# Values estimated by a neural network for real and hypothetical materials

compound  symmetry  method  shear modulus G [GPa]
Al$_3$IrY$_{10}$  P6$_3$/mmc, no. 194  ML-r²SCAN  28.6
RbTi2Mn2BiS10  C2/m  ML-r2SCAN+rVV10  16.5
Ga$_4$Al$_3$Mg$_3$P$_9$  Imm2, no. 44  ML-r²SCAN  41.7
Pd$_2$Ni$_2$Ti$_3$Sb$_4$  Pm, no. 6  ML-r²SCAN  43.9
Zn$_{11}$Ni$_8$CaGe$_4$  Imm2, no. 44  ML-r²SCAN  53
NbV$_4$  I4/m, no. 87  ML-revTPSS  34.5
Ta$_4$Sr$_2$O$_{11}$  Fmmm, no. 69  ML-r²SCAN  87
In5AlO4  P-3m1  ML-r²SCAN  28.2
TiPt16Si15  Pmmm  ML-r²SCAN  74
C$_6$Y$_{16}$N$_2$O$_{10}$Mn$_2$V$_2$  P-1, no. 2  ML-r2SCAN+rVV10  96
Sc$_3$CuO$_5$  C2/m, no. 12  ML-r²SCAN  54
LaSc3In2  Pmma  ML-r²SCAN  34.2